Calculated results with some random noise added

According to approximate HSE06, Ti_i in the +2 charge state in monoclinic HfO2 (remark: If the spin changes on the way, to 2 unpaired electrons, the barrier in r2SCAN could be as low as 2.66 eV; If the spin changes on the way, to 2 unpaired electrons, the barrier in HSE06 could be as low as 2.61 eV) has a diffusion barrier (along [1 0 1]) of 2.84 eV.